# A fitted model's guesses for real and hypothetical materials

Formula & Space group & Method & Modulus of elasticity [GPa] \\
\hline
scandium bismuth selenide ScBiSe$_{3}$ & C2/m & ML-r2SCAN+rVV10 & 52 \\
scandium yttrium rhodium oxide ScY$_{2}$Rh$_{3}$O$_{9}$ & P6$_{3}$cm & ML-r²SCAN & 186 \\
EuCu2Sb2 & P4/nmm & ML-r²SCAN & 70 \\
rubidium nickel cobalt oxide RbNi$_{2}$CoO$_{4}$ & Immm & ML-r2SCAN+U+rVV10 & 190 \\
iron fluoride Fe$_{2}$F$_{5}$ & P$\bar{1}$ & ML-r2SCAN+U+rVV10 & 75 \\
Ba$_{2}$HN$_{2}$NbO$_{2}$ & Pnma & ML-r2SCAN+D4 & 81 \\
Ni23C8XeO40 & P4 & ML-r²SCAN & 167 \\
Ca2ZnPN & P21/m & ML-r²SCAN & 110 \\
Ga$_{8}$N$_{23}$PY$_{16}$ & I4/mcm & ML-r2SCAN+rVV10 & 250 \\
ZrTi3Rh2 & P4/mmm & ML-r²SCAN & 169 \\
Ge$_{2}$K$_{3}$NaO$_{6}$ & C2/m & ML-r²SCAN & 75 \\
Y2NiSi & Amm2 & ML-r²SCAN & 102 \\